Machine-learning estimates.

Mo3Ga/InGaAs2(110) interface by ML-r²SCAN => interface energy 1.47 J/m²
gold diantimonide/silicon(110) interface, with segregated Sb by ML-r²SCAN => interface energy 0.74 J/m²
scandium dihydride/Cd2SeTe(110) interface by ML-r²SCAN => interface energy -0.07 J/m²
Pt2Sn3/InAlAs2(110) interface by ML-r²SCAN => interface energy 0.69 J/m²
nitinol/aluminum antimonide (110) interface by ML-r²SCAN => interface energy 0.46 J/m²
Nb3Pb/AlGaN2(000-1) interface by ML-r²SCAN => interface energy 0.49 J/m²
VN on CdS(0001) by ML-r²SCAN => interface energy 0.33 J/m²
ZrOs/InAlAs2(110) interface by ML-r²SCAN => interface energy 0.62 J/m²
ZrIr2/silicon(110) interface by ML-r²SCAN => interface energy -0.10 J/m²
TaNi3/boron arsenide (110) interface by ML-r²SCAN => interface energy 1.43 J/m²
Ni2Si on ZnO(10-10) by ML-r²SCAN => interface energy 1.23 J/m²
Y5Sn3/diamond(111) interface by ML-r²SCAN => interface energy 3.04 J/m²
TaSi2 on GaP(110) by ML-r²SCAN => interface energy 1.52 J/m²
Ni2Si on O-terminated diamond(110) by ML-r²SCAN => interface energy -0.38 J/m²
ErGa3/AlGaSb2(001) interface by ML-r²SCAN => interface energy 0.39 J/m²
dinickel germanide/aluminum nitride (10-10) interface by ML-r²SCAN => interface energy 2.22 J/m²
Fe3Si on AlP(001) by ML-r²SCAN => interface energy 2.08 J/m²
LaIr5/germanium(111) interface by ML-r²SCAN => interface energy -0.87 J/m²
palladium monogermanide/CdZnTe2(001) interface by ML-r²SCAN => interface energy 0.79 J/m²
Lu5Si3 on AlGaN2(10-10) by ML-r²SCAN => interface energy -0.07 J/m²
cobalt disilicide/Ga2AsP(110) interface by ML-r²SCAN => interface energy 1.46 J/m²
Sn on SiGe(001) by ML-r²SCAN => interface energy 0.53 J/m²
yttrium/aluminum antimonide (001) interface by ML-r²SCAN => interface energy -1.93 J/m²
nickel germanide/F-terminated diamond(111) interface by ML-r²SCAN => interface energy -4.23 J/m²